Surrogate-model predictions

{"formula": "cubic diamond (C)", "case": "C(i)–O(C) center", "xc": "ML-HSE", "remark": "shallow levels aren't counted", "(+1/0) charge transition level above the VBM [eV]": 1.33}
{"formula": "2H-MoS2", "sg": "P63/mmc", "case": "H(i)–Sr(Mo) center", "xc": "ML-HSE", "remark": "shallow levels aren't counted", "(+1/0) charge transition level above the VBM [eV]": 0.05}